Predictions of a model fitted to DFT for possibly hypothetical materials (not simulated directly).

ML-BEEF-vdW, on RPBE's structures run on Ni2HgPbSe3S(010) (Cm) finished: E_ads(H) from BEEF-vdW = 0.2 eV
ML-RPBE run on Sc17Sb13Te4 (Cm), (11-1) surface finished: DFT (RPBE) adsorption energy for N* = -0.1 eV
ML-RPBE run on V2RuRhAs2 (P-4m2), (110) surface finished: DFT (RPBE) adsorption energy for H* = -0.4 eV
ML-BEEF-vdW, on RPBE's structures run on Na2AgSb (sodium silver antimonide) (Cmcm), (150) face finished: ΔE_OOH* (BEEF-vdW) = 2.9 eV
an ML model of the study of adsorption in HSE06+D4 (starting from r2SCAN's structures) run on CuGeVS(010) (Pca2_1) finished: ΔE_ads(CO) at the HSE06-D4 level = -0.8 eV
ML-RPBE run on HfZr8 (I4/mmm), (001) surface finished: RPBE adsorption energy of CO = -3.3 eV
ML-r²SCAN run on Y2Zn24Fe2Co6Ni7(100) (Cmcm) finished: ΔE_ads(NH3) at the r²SCAN level = -1.0 eV
ML-RPBE run on Pt3GaTe5 (P31m), (0001) surface finished: DFT (RPBE) adsorption energy for H* = 0.2 eV
ML-RPBE run on CoAl2 (P4/mmm), (112) surface finished: DFT (RPBE) adsorption energy for H* = -0.4 eV
an ML model of the study of adsorption in HSE06+D4 (starting from r2SCAN's structures) run on HfO(C2O4) (Pnna), (110) face finished: ΔE_ads(OH) at the HSE06-D4 level = 1.6 eV
ML-RPBE run on intermetallic MnBi2(321) (I4/mcm) finished: DFT (RPBE) adsorption energy for H* = 0.3 eV
an ML model of the study of adsorption in HSE06+D4 (starting from r2SCAN's structures) run on intermetallic ErFe3Mo2(11-21) (P6/mmm) finished: H* adsorption energy ΔE_ads (hybrid DFT, HSE06+D4) = -1.1 eV
ML-BEEF-vdW, on RPBE's structures run on BaZnO (barium zinc oxide) (P4/nmm), (110) face finished: E_ads(O) from BEEF-vdW = -0.7 eV
an ML model of the study of adsorption in HSE06+D4 (starting from r2SCAN's structures) run on iron rhodium (FeRh) (Pmma), (100) face finished: H* adsorption energy ΔE_ads (hybrid DFT, HSE06+D4) = -0.8 eV
an ML model of the study of adsorption in HSE06 (starting from r2SCAN's structures) run on Dy2Al3Ge4 (R3), (11-20) surface finished: CO adsorption energy (HSE06) = -0.9 eV
an ML model of the study of adsorption in HSE06+D4 (starting from r2SCAN+rVV10's structures) run on RaC2O4·H2O (C2/m), (010) surface finished: O* adsorption energy ΔE_ads (hybrid DFT, HSE06+D4) = 3.2 eV
ML-r²SCAN run on intermetallic HfTiAg(001) (I4mm) finished: E_ad of H using r²SCAN = -0.9 eV
an ML model of the study of adsorption in HSE06+D4 (starting from r2SCAN's structures) run on LiZn3Bi2Sb2O12(101) (C2) finished: ΔE_ads(CO) at the HSE06-D4 level = -1.0 eV
an ML model of the study of adsorption in HSE06+D4 (starting from r2SCAN's structures) run on MnGaGe (Fdd2), (011) surface finished: S* adsorption energy ΔE_ads (hybrid DFT, HSE06+D4) = -1.3 eV
ML-RPBE run on Co5PtAs3 (cobalt platinum arsenide) (Amm2), (102) face finished: RPBE adsorption energy of HCOO = -1.0 eV
ML-RPBE run on intermetallic Rh5Zn3(104) (P4/mmm) finished: DFT (RPBE) adsorption energy for H* = -0.5 eV
an ML model of the study of adsorption in HSE06+D4 (starting from r2SCAN's structures) run on intermetallic Mg4RhPd2Au(0001) (R-3m) finished: H* adsorption energy ΔE_ads (hybrid DFT, HSE06+D4) = -0.5 eV
ML-RPBE run on Li3Hf9C4N8(001) (I4/mmm) finished: RPBE adsorption energy of CO = -0.8 eV
ML-RPBE run on ScNbSi (scandium niobium silicide) (P4/nmm), (112) face finished: DFT (RPBE) adsorption energy for N* = -2.2 eV
ML-r²SCAN run on Hf2Co5AlB2 (hafnium cobalt aluminum boride) (P4/mbm), (210) face finished: ΔE_ads(H2O) at the r²SCAN level = -1.0 eV
an ML model of the study of adsorption in HSE06+D4 (starting from r2SCAN's structures) run on C15H9ClO2(1-10) (P-1) finished: H* adsorption energy ΔE_ads (hybrid DFT, HSE06+D4) = 0.3 eV
an ML model of the study of adsorption in HSE06+D4 (starting from r2SCAN's structures) run on Nb6Rh7 (R-3m), (0001) surface finished: C* adsorption energy ΔE_ads (hybrid DFT, HSE06+D4) = 1.2 eV
ML-RPBE run on Ge2Ta4N3(10-11) (P-6m2) finished: DFT (RPBE) adsorption energy for N* = -1.2 eV
ML-RPBE run on intermetallic TbPtAl2(010) (Cmcm) finished: DFT (RPBE) adsorption energy for H* = -0.4 eV
ML-RPBE run on TbNiAl4Ge2 (terbium nickel aluminum germanide) (R-3m), (0001) face finished: DFT (RPBE) adsorption energy for H* = -0.3 eV
ML-RPBE run on Zn18Ga6CoCu3Pt20(001) (P2/m) finished: RPBE adsorption energy of CO = -0.8 eV
ML-r²SCAN run on Sr2RhPd4Sb3 (strontium rhodium palladium antimonide) (C222), (010) face finished: E_ad of H using r²SCAN = -0.2 eV